Calculated results with some random noise added

formula  symmetry  case  method  remark  result
baddeleyite-type HfO2  -  Mg on the Hf sublattice with Mg at a site normally held by Hf as its nearest neighbour  approximate HSE06  Mg_Hf–Mg_Hf(-4) may not be converged  Fermi-level-dependent binding energy at mid-gap -0.79 eV
diamond cubic Si  Fd-3m  C_Si substitution next to interstitial iron  approximate HSE06  -  binding energy (Fermi level at the valence band's top) -0.42 eV
4H-SiC  -  P-on-Si substitution as a nearest neighbour of a single Si vacancy  approximate HSE06  P_Si–v_Si can rearrange into a lower defect; v_Si can rearrange into a lower defect  binding energy (attraction positive) for P_Si(+1) + v_Si(-1) → P_Si–v_Si(0) 0.48 eV